The following values are all machine-learning estimates of the named functional's results, rather than calculations or measurements. Some random noise has been added.

For ReB₂(112̄0) coated with Ca(001), with fluorine at an areal density of 2.7 nm^-2 at the boundary (remark: this method has passed no lab check, and failed one on pairs that react), the relaxed separation work (lower of the values for leaving the impurity on the film or on the substrate) expected from ML-predicted r²SCAN+rVV10 is 2.8 J/m^2.
In this work, the interfacial work of separation for a layer of Au(111) on a substrate of HfN(110) with boron at 2/3 monolayer coverage sandwiched between them (remark: this method has passed no lab check, and failed one on pairs that react) at the ML-predicted r²SCAN+rVV10 level is about 2.4 J/m^2.
We consider Ni(001) bonded to MgGa₂O₄(001) with boron at a coverage of 0.44 ML in between (remark: this method failed a lab check: a work of adhesion's change between two substrates), for which the ML-predicted r²SCAN+rVV10 film-substrate work of separation (including relaxation, with the impurity remaining on the surface where it is more stable) is 1.9 J/m^2.
The ML-predicted DFT (r2SCAN) functional places the work of separation (relaxed, with the impurity staying on whichever surface gives the lower energy) for a layer of Au(001) on a substrate of Ru-ended RuSi(111) with 1.1e15 hydrogen atoms per square centimetre sandwiched between them (remark: not checked against measurements) at about 1.2 J/m^2.
The value we adopt for the ML-predicted r²SCAN+rVV10 relaxed interfacial work of separation of Y₂O₃(110) covered first with oxygen impurities at 1.0e15 cm⁻² and then with TiN(001) (remark: this method failed a lab check: a work of adhesion's change between two substrates) is 1.33 J/m^2.
For Ti-ended Ti₅Si₃(0001) covered first with 8.4 sulfur atoms per square nanometre and then with Co(0001) (remark: not checked against measurements), we find the ML-predicted DFT (r2SCAN) work of separation to be 2.4 J/m^2.
Modelling the Cu₃Au(111)-on-VB(101) interface carrying boron at 0.50 monolayer coverage (remark: not checked against measurements) with ML-predicted DFT (r2SCAN), one finds that the relaxed adhesion energy (work per area to split the interface, minimized over which surface keeps the impurity) is 2.6 J/m^2.
If you need the interfacial work of separation for the Sn(100)/Pd₂Si(101̄1) interface after the addition of boron at an areal density of 5.5 nm^-2 (remark: this method has passed no lab check, and failed one on pairs that react), ML-predicted r²SCAN+rVV10 gives 1.13 J/m^2.
Turning to the Ag(001)-on-Ta₂B(101) interface carrying 9.2 carbon atoms per square nanometre (remark: not checked against measurements), the ML-predicted DFT (r2SCAN) film-substrate work of separation (including relaxation, with the impurity remaining on the surface where it is more stable) amounts to 1.4 J/m^2.
If ML-predicted DFT (r2SCAN) is used for an interface holding 8.6 boron atoms per square nanometre between Pd(111) and α-cristobalite-type SiO₂(101) (remark: not checked against measurements), the resulting relaxed work of separation is about 0.07 J/m^2.
